| compound | space group | method | remark | result |
|---|---|---|---|---|
| AgZn4Al2 | R-3m | ML-r2SCAN meta-GGA | - | absorption cross section per particle volume (C_abs/V) for a small sphere immersed in water, 400 to 700 nm 4.3 μm²/μm³ |
| Tl3FrBr4 | No. 65 | ML-r2SCAN+rVV10 | - | shear sound velocity 1.02 km/s |
| CsZrF6 | P-1 | ML-r2SCAN meta-GGA | - | C12 10 GPa |
| UMgSr2O6 | No. 14 | ML-r2SCAN+rVV10 | - | energy offset between the first and second valence bands 0.00 eV |
| C40H32N2O4 | No. 2 | ML-r2SCAN+rVV10 shifted to the HSE06 gap | - | direct absorption edge (α = 1 μm⁻¹) 2.9 eV |
| CeLiRbBr6 | No. 111 | ML-r2SCAN+rVV10 shifted to the HSE06 gap | - | n(E ⊥ c) at 589 nm 2.0 |
| ThAgKF6 | No. 147 | ML-r2SCAN meta-GGA | - | ω_max 466 cm-1 |
| C12H14N4O4Ca | No. 15 | ML-r2SCAN+rVV10 | - | Debye temperature (ΘD) 334 K |
| Pd3Pt | I4/mmm | ML-r2SCAN meta-GGA | - | √⟨v_F²⟩ 4.1 ×10⁵ m/s |
| ZnAlGaSe2S2 | Cmc21 | ML-r2SCAN meta-GGA | - | maximum e31,f 0.14 C m⁻² |
| CrV3O9 | Cc | ML-r2SCAN+U shifted to the HSE06 gap | - | index of refraction n for 589 nm light 2.3 |
| Ba(110)–Sr-terminated SrHfO3(101) interface | - | ML-r2SCAN+rVV10 | this method failed a lab check | min(W_sep, 2γ_metal) 0.8 J m⁻² |